None of the values below was calculated or measured; each is a machine-learned estimate of what the named method would yield. Some random noise has been added.

The short answer is that the estimated HSE binding energy (positive means attraction) for neutral pair from neutral constituents for Al on Zr's site next to interstitial Fe in HfZrO4 (Pc, an ordered alloy) is about 5.1 eV.
For the association energy (neutral defects, positive = bound) for interstitial Nb next to interstitial Ta in zinc-blende SiGe (F-43m, an ordered alloy), the estimated HSE value is 1.37 eV.
If you need the neutral-pair binding energy for molybdenum diselenide monolayer with In substituting for Mo sitting right next to the Ag adatom, estimated HSE gives about 1.9 eV.
This section concerns the silver(111)/baddeleyite-structured zirconia(-111) boundary decorated with Cl impurities at 1.4e15 cm⁻² (remark: this method failed a lab check: a work of adhesion's change between two substrates), whose relaxed adhesion energy (work per area to split the interface, minimized over which surface keeps the impurity) in estimated r²SCAN+rVV10 is about 0.7 J m⁻².
